Approximate values from a learned model for real and hypothetical materials (not first-principles results):

Ra2OSe (space group P3121, no. 152)
functional: ML-r²SCAN+rVV10
incompressibility: 40 GPa

amorphous zirconium tantalum scandium oxide (Zr0.68Ta0.23Sc0.09O2.07)
functional: ML-r²SCAN with HSE06's shift
remark: a learned potential made the glass; this method failed a lab check
predicted E_g (Tauc): 4.9 eV

ZrZnGa (space group P-6m2)
functional: ML-r²SCAN
ħω_p: 4.0 eV

monolayer ZrS3 on Pd(100)
functional: ML-r²SCAN+rVV10 with HSE06 band edges
remark: this method failed a lab check
Φ_Bn: 0.5 eV